Machine-learning estimates, not calculations

compound; method; remark; result
BaAg5 (10-10) [P6/mmm] on top of CdBr2 (0001) [P63mc] [4H polytype]; ML-predicted r²SCAN+rVV10; this method failed a lab check: work of separation; interface separation energy 0.6 J m⁻²
Sr2Ru3O10 (10-1) [C2/m] on top of Ba2HfS4 (001) [I4/mmm]; ML-predicted r²SCAN+rVV10; this method failed a lab check: work of separation; interface separation energy 0.8 J m⁻²
CaSnO3 (10-14) [R-3] on top of LaTaO4 (100) [P21/c]; ML-predicted r²SCAN+rVV10; -; interface separation energy 1.6 J m⁻²
NbSe2 (0001) [P63/mmc] on top of NiSb (10-10) [P63/mmc]; ML-predicted r²SCAN+rVV10; -; interface separation energy 0.5 J m⁻²
NbRh3 (111) [Pm-3m] on top of TbHg (110) [Pm-3m]; ML-predicted r²SCAN+rVV10; -; interface separation energy 3.2 J m⁻²
ZrPtGe (001) [Pnma] on top of NbGe2 (10-10) [P6222]; ML-predicted r²SCAN+rVV10; -; interface separation energy 2.8 J m⁻²
P6/mmm ScB2(11-20) on Cm ScAl3N4(010) [wurtzite (11-20)]; ML-predicted r²SCAN+rVV10; this method failed a lab check: work of separation; interface separation energy 2.7 J m⁻²
Cd (0001)/Ti-terminated Ti2AlN (0001); ML-predicted r²SCAN+rVV10; this method has passed no lab check, and failed one on pairs that react; work of interfacial separation per unit area 3 J m⁻²
Pm-3m NdCd(111) on Fm-3m Ir2P(100); ML-predicted r²SCAN+rVV10; -; interface separation energy 4.2 J m⁻²
P4/nmm HfSiS(001) on Pm-3m BaSnO3(110); ML-predicted r²SCAN+rVV10; this method failed a lab check: work of separation; interface separation energy 1.1 J m⁻²
PdCu3 (110) [Pm-3m] on top of YH2 (110) [Fm-3m]; ML-predicted r²SCAN+rVV10; -; interface separation energy 2.9 J m⁻²
Fe (110) [Im-3m] on top of Cu2O (110) [Pn-3m]; ML-predicted r²SCAN+rVV10; this method failed a lab check: work of separation; interface separation energy 2.2 J m⁻²